Q: What does ML-r2SCAN+rVV10 give for orthorhombic Sn$_2$Zr$_2$YSbTe$_3$ (Pbam)?
A: The bulk modulus is 71 GPa.

Task: estimate the ML-r²SCAN result for tetragonal RhNi$_6$Ti (P4/mmm).
Answer: bulk modulus 215 GPa